Machine-learning estimates, not calculations

the ScNi₂ (111)/Hf₃AlN (001) interface was studied in surrogate r²SCAN+rVV10, where its W_sep equals 3.9 J m-2.
Within surrogate r²SCAN+rVV10, the LiPb (101̄1)/Bi₂O₃ (010) interface (remark: this method failed a lab check: work of separation) is found to have a W_sep of 0.9 J m-2.
Within surrogate r²SCAN+rVV10, the Nb₅Si₃ (100)/PtS (001) interface (remark: this method failed a lab check: work of separation) is found to have a W_sep of 3.6 J m-2.
Within surrogate r²SCAN+rVV10, the Ag (111)/PbSb₂O₆ (112̄0) interface (remark: this method failed a lab check: work of separation) is found to have a W_sep of 1.1 J m-2.